Rough figures, taken from calculations and perturbed at random

We ran approximate HSE06 on Bi on Si's site in diamond cubic Si (Fd-3m) and found that its location of ε(+1/0) above the valence band edge is 1.4 eV.
We ran approximate HSE06 on germanium on the indium site beside a C_O substitution in bixbyite In2O3 (Ia-3) (remark: the host may rearrange around C_O–Ge_In(+5); C_O–Ge_In(+5) may not be converged) and found that its position of the +5/+3 level above the VBM is 1.99 eV.
When a vacancy on the nitrogen site in Si2N2O (Cmc21) is calculated with approximate HSE06 (remark: v_N can rearrange into a lower defect), the -1/-2 level, VBM-referenced is 6.28 eV.
When a vacancy of O next to a vacancy of Ti in rutile TiO2 is calculated with approximate HSE06 (remark: sensitive to the host's soft mode; the host may rearrange around v_O–v_Ti(+2); a lower state of v_O–v_Ti(+2) may be missing; the host may rearrange around v_O–v_Ti(+1)), the +2/+1 level, VBM-referenced is 0.26 eV.
When a nearest-neighbor pair of Nb replacing a Zr atom and C substituting for O in monoclinic ZrO2 is calculated with approximate HSE06 (remark: C_O–Nb_Zr(+7) may not be converged; the host may rearrange around C_O–Nb_Zr(+5); C_O–Nb_Zr(+5) may not be converged), the ε(+7/+5) above the valence band maximum is 2.09 eV.
We ran approximate HSE06 on substitutional Si on the Hf sublattice in ferroelectric orthorhombic HfO2 and found that its thermodynamic 0/-1 level above the valence band is 5.34 eV.
We ran approximate HSE06 on a V_Zr vacancy paired with a H atom at an interstitial site in Hf0.5Zr0.5O2 in hafnia's polar orthorhombic form, with Hf and Zr in alternate (001) planes (remark: v_Zr–H_i(-5) may not be converged) and found that its transition level above valence band (-3/-5) is 5.31 eV.
We ran approximate HSE06 on interstitial N next to interstitial O in 4H-SiC (remark: N_i–O_i can rearrange into a lower defect; the host may rearrange around N_i–O_i(+1)) and found that its +2/+1 level relative to the VBM is 0.29 eV.